Y3LiAl2 in P4/mmm / ML-r2SCAN / interband ε2 (1.5 eV) 30.1
AlP3 in R-3m / ML-r2SCAN / interband ε2 (1.5 eV) 2.27
Sr3IrNa3Ge2 in No. 189 / ML-r2SCAN / interband ε2 (1.5 eV) 14.5
Ca6Ni5 in Immm / ML-r2SCAN / interband ε2 (1.5 eV) 16.7
NiZrSb in P4/nmm / ML-r2SCAN / interband ε2 (1.5 eV) 16.9
Sr2MgPdO6 in Fm-3m / ML-r2SCAN / interband ε2 (1.5 eV) 3.08
Ca2CoNiPN3 in No. 123 / ML-r2SCAN / interband ε2 (1.5 eV) 5.26
BMgIn3 in No. 107 / ML-r2SCAN / interband ε2 (1.5 eV) 41.1
Ca4LaCd8PPd2 in No. 189 / ML-r2SCAN / interband ε2 (1.5 eV) 21.5
HfZrIr5Pt5 in No. 71 / ML-r2SCAN / interband ε2 (1.5 eV) 37.7
Ag5Te2F in No. 8 / ML-r2SCAN / interband ε2 (1.5 eV) 8.3
Ca2Sn3Al in No. 8 / ML-r2SCAN / interband ε2 (1.5 eV) 26.6
ErNbTe4 in No. 10 / ML-r2SCAN+rVV10 / interband ε2 (1.5 eV) 12.6
Er2NiGa8 in No. 123 / ML-r2SCAN / interband ε2 (1.5 eV) 33.1
TaNb9B7Pd3 in No. 194 / ML-r2SCAN / interband ε2 (1.5 eV) 32.0
CaMg2Cu9 in P-3m1 / ML-r2SCAN / interband ε2 (1.5 eV) 11.7
Rh3PdIn4 in No. 164 / ML-r2SCAN / interband ε2 (1.5 eV) 14.2
La2Si4Ni2AgRh in No. 156 / ML-r2SCAN / interband ε2 (1.5 eV) 16.4
Sr3IrSb3Ge2 in No. 189 / ML-r2SCAN / interband ε2 (1.5 eV) 17.6
Sr2AgAu3Zn4 in No. 115 / ML-r2SCAN / interband ε2 (1.5 eV) 21.5
DyMn2Co3 in P6/mmm / ML-r2SCAN / interband ε2 (1.5 eV) 26.3
Ti5Mn4NiP8Pd3 in No. 160 / ML-r2SCAN / interband ε2 (1.5 eV) 24.7
Pt2Cu5Au in I4/mmm / ML-r2SCAN / interband ε2 (1.5 eV) 23.0
Hf2PtAl3 in No. 166 / ML-r2SCAN / interband ε2 (1.5 eV) 24.7
Sn2HfFe3 in P4/mmm / ML-r2SCAN / interband ε2 (1.5 eV) 24.6
YAu2InGa in No. 129 / ML-r2SCAN / interband ε2 (1.5 eV) 17.1
Sr5Rh2Sn in No. 140 / ML-r2SCAN / interband ε2 (1.5 eV) 16.0
La6Ti8C4N3 in No. 65 / ML-r2SCAN / interband ε2 (1.5 eV) 19.1
MgScMn4Al12 in No. 191 / ML-r2SCAN / interband ε2 (1.5 eV) 32.3
CaAu2Sb in No. 47 / ML-r2SCAN / interband ε2 (1.5 eV) 14.0
AgZnBi in No. 12 / ML-r2SCAN+rVV10 / interband ε2 (1.5 eV) 33.5
Zn4Ga5 in No. 139 / ML-r2SCAN / interband ε2 (1.5 eV) 31.1